According to ML-r²SCAN, SrNb3Fe2NO10 (P21/c) has an estimated smallest same-k valence-to-conduction gap with SOC of 1.53 eV.
At the ML-HSE06 level, AgGeAuBr6 (P-31c) shows an estimated smallest same-k valence-to-conduction gap with SOC of 1.28 eV.
At the ML-r2SCAN+rVV10 level, NaAlS2 (P21/c) shows an estimated smallest same-k valence-to-conduction gap with SOC of 4.09 eV.
According to ML-r2SCAN+rVV10, Tl2CdZrS4 (I-42m) has an estimated smallest same-k valence-to-conduction gap with SOC of 1.96 eV.